Surrogate-model predictions

With ML-predicted HSE06, we obtain for Cl in place of one C atom beside Au substituting for C in 4H-SiC [P63mc] a pair binding energy (Au_C(-2) + Cl_C(+1) → Au_C–Cl_C(-1)) of 2.33 eV. With surrogate HSE06, we obtain for As on Zr's site next to C on Zr's site in monoclinic ZrO2 an equilibrium binding energy at mid-gap of 0.95 eV.